Machine-learning estimates, not calculations

formula, space group, case, functional, remark, result
wurtzite AlN, P63mc, B on Al's site next to interstitial Li, ML-estimated HSE06, shallow levels aren't counted, ε(+2/+1) − E_v 0.05 eV
h-boron nitride, -, complex of a Sr atom occupying a B lattice site and antisite B on the N sublattice, estimated HSE06, shallow levels aren't counted, ε(+2/+1) − E_v 1 eV
aluminum arsenide (AlAs), -, complex of a Ta atom occupying an Al lattice site and a Br atom occupying an As lattice site, ML-predicted HSE06, shallow levels aren't counted, ε(+1/0) − E_v 1.45 eV
θ-Al2O3, C2/m, Ti on Al's site next to interstitial Mn, ML-HSE06, shallow levels aren't counted, ε(+2/+1) − E_v 2.9 eV